Estimated by a model fitted to DFT

We ran ML-r²SCAN+rVV10 on a film of NiAl(111) [Pm3̄m] on MoTe₂(0001) [P6₃/mmc] (remark: this method failed a lab check: work of separation) and found that its work of separation is 1.1 J m-2.
We ran ML-r²SCAN+rVV10 on a film of W₅Si₃(100) [I4/mcm] on LiPb(101̄1) [R3̄m] and found that its work of separation is 2 J m-2.
We ran ML-r²SCAN+rVV10 on a film of TbZn(111) [Pm3̄m] on MgMoN₂(0001) [P6₃/mmc] (remark: this method failed a lab check: work of separation) and found that its work of separation is 2.9 J m-2.
We ran ML-r²SCAN+rVV10 on a film of Ta(100) [Im3̄m] on FeAl₆(111) [Cmcm] and found that its work of separation is 4 J m-2.
We ran ML-r²SCAN+rVV10 on a film of LaMg(110) [Pm3̄m] on Ge₂ON₂(110) [Cmc2₁] (remark: this method failed a lab check: work of separation) and found that its work of separation is 3.2 J m-2.
We ran ML-r²SCAN+rVV10 on a film of ThRh₃(100) [Pm3̄m] on InGaP₂(100) [P4̄m2] [zincblende (110)] (remark: this method failed a lab check: work of separation) and found that its work of separation is 4.2 J m-2.
We ran ML-r²SCAN+rVV10 on a film of ZrO₂(001) [P4₂/nmc] on Sr₂TiO₄(001) [I4/mmm] and found that its work of separation is 0.6 J m-2.
We ran ML-r²SCAN+rVV10 on a film of GaAs(110) [F4̄3m] on K₂Te(111) [Fm3̄m] and found that its work of separation is 0.2 J m-2.
We ran ML-r²SCAN+rVV10 on a film of Ag(110) [Fm3̄m] on WC(101̄0) [P6̄m2] and found that its work of separation is 2.2 J m-2.
When a film of YOF(0001) [R3̄m] on RbTmO₂(0001) [R3̄m] is calculated with ML-r²SCAN+rVV10, the work of separation is 0.2 J m-2.
We ran ML-r²SCAN+rVV10 on a film of TbHg(110) [Pm3̄m] on CrO₂(110) [P4₂/mnm] and found that its work of separation is 3.6 J m-2.
We ran ML-r²SCAN+rVV10 on Pm-3m LaCd(110) on P63/mmc Ti(0001) and found that its work of separation is 2.6 J m-2.
We ran ML-r²SCAN+rVV10 on a film of Bi₂O₂Te(112) [I4/mmm] on ZnAl₂Se₄(100) [I4̄] and found that its work of separation is 0.3 J m-2.
When a film of Na₂Se(111) [Fm3̄m] on RbHoSe₂(101̄1) [R3̄m] is calculated with ML-r²SCAN+rVV10, the work of separation is 0.3 J m-2.
We ran ML-r²SCAN+rVV10 on a film of TaN(112̄0) [P6̄2m] on RbTbS₂(101̄4) [R3̄m] (remark: this method failed a lab check: work of separation) and found that its work of separation is 0.6 J m-2.
When a film of Cu₂ZnGeTe₄(001) [I4̄] on Ge(100) [Fd3̄m] is calculated with ML-r²SCAN+rVV10, the work of separation is 1.1 J m-2.
When a film of Zn₂V₂O₇(021) [C2/m] on InGaSb₂(100) [P4̄m2] [zincblende (110)] is calculated with ML-r²SCAN+rVV10, the work of separation is 0.7 J m-2.
When a film of LiPb(101̄1) [R3̄m] on Pd₁₃Te₃(100) [Fd3̄m] is calculated with ML-r²SCAN+rVV10, the work of separation is 2.3 J m-2.
When P63/mcm Zr5Ge3(10-10) on Fd-3m LaPt2(100) is calculated with ML-r²SCAN+rVV10, the work of separation is 3.2 J m-2.
We ran ML-r²SCAN+rVV10 on Im-3m V(110) on Pnma SrIn2O4(101) (remark: this method failed a lab check: work of separation) and found that its work of separation is 3 J m-2.
We ran ML-r²SCAN+rVV10 on Pm-3m Ti3AlC(100) on Pnnm FeSe2(101) (remark: this method failed a lab check: work of separation) and found that its work of separation is 2.6 J m-2.
We ran ML-r²SCAN+rVV10 on a film of Zr₂InN(0001) [P6₃/mmc] on Pd₂B(101) [Pnnm] and found that its work of separation is 4.5 J m-2.
When the Y(0001)/Si-terminated W₅Si₃(110) interface is calculated with ML-r²SCAN+rVV10 (remark: this method has passed no lab check, and failed one on pairs that react), the work of separation is 3.1 J m-2.
We ran ML-r²SCAN+rVV10 on a film of Ca₄P₂O(001) [I4/mmm] on PbCl₂(001) [Pnma] and found that its work of separation is 0.6 J m-2.